Compound  Functional  Remark  ΔEf [eV/atom]
B0.53Ge0.47O1.735 glass  ML-r2SCAN+rVV10  a learned potential made the glass  -2.12
glassy Ni0.76B0.24  ML-r2SCAN  a learned potential made the glass  -0.10